Estimated by a model fitted to DFT

With surrogate r2SCAN+rVV10, we obtain for rock-salt TbAs (100) on top of layered antiperovskite Na4OI2 (001) (remark: this method failed a lab check: work of separation) an interfacial work of separation of 0.31 J/m^2.